Ba₂SrAs₂ (P3̄m1); ML-r2SCAN+rVV10; hole mass 0.57 m_e
BaV4O10·4H2O (P-1); ML-r2SCAN+U; hole mass 12.7 m_e
MgCr₃P₄O₁₆ (Pm); ML-r2SCAN+U; hole mass 5.4 m_e
alluaudite-type NaMn₃H₂P₃O₁₂; ML-r2SCAN+U; hole mass 11.7 m_e
ordered CdTe₀.₅Se₀.₅ (Pmc2₁); ML-r2SCAN meta-GGA; hole mass 0.68 m_e
WNiCd₂O₆ (Fm3̄m); ML-r2SCAN+U; hole mass 2.16 m_e
Pb₃Na₂Cl₈ (Pca2₁); ML-r2SCAN+rVV10; hole mass 1.60 m_e
HgAl2S4 (Fd-3m); ML-r2SCAN meta-GGA; hole mass 0.87 m_e
CrH₂F₂ (C2/m); ML-r2SCAN+U+rVV10; hole mass 21.7 m_e
AgNbS3 (Pnma); ML-r2SCAN meta-GGA; hole mass 1.10 m_e
K2SrZrF8 (I-4); ML-r2SCAN meta-GGA; hole mass 22.1 m_e
CoCsC₃O₃Br₃ (P3̄m1); ML-r2SCAN meta-GGA; hole mass 5.0 m_e
Cr₃TlS₅ (C2/m); ML-r2SCAN meta-GGA; hole mass 1.85 m_e
C25H32F6NO2PRu (P1); ML-r2SCAN+rVV10; hole mass 29.1 m_e
Tl₂Si₂Se₅ (Cmcm); ML-r2SCAN+rVV10; hole mass 1.08 m_e
Tl6V3Cu4As10O38 (Pm); ML-r2SCAN+U; hole mass 11.4 m_e
Cd₂Cs₂O₃ (P2₁/c); ML-r2SCAN meta-GGA; hole mass 2.37 m_e
V₃AuCu₂O₁₂ (P1̄); ML-r2SCAN+U; hole mass 5.2 m_e
BeSrCl₄ (P2₁/c); ML-r2SCAN meta-GGA; hole mass 4.9 m_e
V₃InO₉ (P3₁21); ML-r2SCAN+U, averaged at 300 K; mean hole mass 9.3 mₑ
MgYCaLiS₄ (P2/m); ML-HSE06 with spin-orbit coupling where it matters, averaged at 300 K, over all directions; mean hole mass in HSE06 1.00 mₑ
AgSrSbTe₃ (P2₁/m); ML-r2SCAN meta-GGA; hole mass 0.80 m_e
Tl₉BaSb₃S₁₁ (I4̄); ML-r2SCAN meta-GGA; hole mass 1.56 m_e
Cd₃Zn₇K₂SeCl₂₄ (P2₁); ML-r2SCAN+rVV10; hole mass 16.0 m_e
NiFe₅Ti₉Ba₆O₃₃ (C2/c); ML-r2SCAN meta-GGA; hole mass 10.6 m_e
InBe₄SbSe₄ (Imm2), carriers: holes; ML-HSE06 with spin-orbit coupling where it matters, averaged at 300 K, over all directions; mean hole mass in HSE06 0.35 mₑ
InCa₃As₃ (Pnma); ML-r2SCAN+rVV10; hole mass 0.48 m_e
YTeBr₇ (Pc); ML-r2SCAN+rVV10; hole mass 3.4 m_e
Ga₂Si₂O₉H₄ (Cc); ML-r2SCAN+rVV10; hole mass 9.0 m_e
BiPdZnO₄ (C2/c); ML-r2SCAN meta-GGA; hole mass 2.45 m_e
TiSr₉PSe₃F₁₀ (P312); ML-r2SCAN+rVV10; hole mass 18.3 m_e
CeAgCsCl₆ (P3̄1c); ML-r2SCAN+rVV10; hole mass 24.5 m_e